Estimated by a model fitted to DFT

surrogate HSE predicts that a pair made of a substitutional Li impurity at the Mo site and a substitutional Se impurity at the S site (Li_Mo–Se_S) in molybdenite (molybdenum(IV) sulfide) (#194) has a binding energy of the complex (isolated defects minus complex) for (Li_Mo–Se_S)′′′ from Li_Mo′′′ + Se_S^× of 0.01 eV.
ML-predicted HSE gives a pair made of a substitutional Si impurity at the Ga site and interstitial vanadium in gallium(III) nitride (GaN) a binding energy of the complex (isolated defects minus complex) for EF at the VBM of -1.39 eV.
surrogate HSE predicts that a pair made of a substitutional Ga impurity at the C site and a Si antisite on the C site (Ga_C–Si_C) in 4H-carborundum has a binding energy of the complex (isolated defects minus complex) for (Ga_C–Si_C)^•• from Ga_C^• + Si_C^• of 0.96 eV.
ML-r²SCAN gives P migration by the interstitial mechanism in HfO2 (Pca21) (polar orthorhombic, charge -3) a migration barrier of 1.26 eV.
surrogate r²SCAN predicts that Pt_i diffusion in zinc telluride (ZnTe) (q=0) has a migration barrier of 0.63 eV.
ML-estimated HSE gives Mo on Zn's site next to interstitial Mn in wurtzite ZnO (P63mc) a binding energy of the complex (isolated defects minus complex) for EF at the VBM of -2.82 eV.
ML-predicted HSE gives a pair made of a substitutional Be impurity at the Al site and a substitutional Hf impurity at the Al site (Be_Al–Hf_Al) in alpha-aluminium oxide (#167) (remark: shallow levels aren't counted) an E(+1/+2) - E_VBM of 0.47 eV.
surrogate HSE gives Zn-vacancy-assisted migration of Zn-site Lu in zinc-blende ZnS (q=-1) a migration barrier of 1.61 eV.